ML-HSE gives monoclinic Sc2SiGeO7 (P21/m) an estimated band gap of 6.07 eV. ML-G0W0 with spin-orbit coupling gives monoclinic LiBi4Sr2O4F9 (Cc) an estimated band gap of 4.87 eV.